Calculated results with some random noise added

Ba on Hf's site next to F on O's site in monoclinic HfO2 in P21/c was studied in approximate HSE06 (remark: the host may rearrange around Ba_Hf–F_O(+1)), where its trap depth E_c − E_t (+/-) equals 3.44 eV.